Machine-learning estimates, not calculations

4H-SiC (No. 186), vacancy-mediated nitrogen diffusion on the carbon sublattice, 1+ charge state | ML-predicted DFT-r2SCAN | migration barrier: 4.42 eV
corundum Al2O3 (No. 167), carbon hopping between interstitial positions, neutral charge state | ML-estimated DFT-HSE06 | migration barrier: 2.48 eV
monoclinic HfO2 (No. 14), W_{Hf}–W_{Hf} pair | estimated DFT-HSE06 (remark: shallow levels aren't counted) | transition level below conduction band (+4/+3): 3.35 eV
rocksalt MgO, Cu_{i}–Fe_{Mg} pair | estimated DFT-HSE06 | binding energy (positive if they attract) (Fe_Mg(0) + Cu_i(-1) → Fe_Mg–Cu_i(-1)): 1.17 eV
quartz (SiO2) (No. 154), Ge_{Si}–Be_{Si} pair | ML-estimated DFT-HSE06 | binding energy (positive if they attract) (between neutral defects): 0.27 eV
bixbyite In2O3 (No. 206), vacancy-mediated niobium diffusion on the indium sublattice, 2- charge state | ML-estimated DFT-HSE06 | migration barrier: 2.88 eV
diamond-cubic Ge (No. 227), H_{i}–Co_{Ge} pair | estimated DFT-HSE06 | binding energy (positive if they attract) (Fermi level at the conduction band's bottom): 0.47 eV